Q: What does ML-DFT-r2SCAN give for TiWMn2Al2Si2 (space group I-42d)?
A: The magnetic moment is 0.000 Bohr magnetons per atom.

Q: What does ML-DFT-r2SCAN give for Y2Sn2Ga3 (space group C2/m)?
A: The elastic constant C13 is 40 GPa.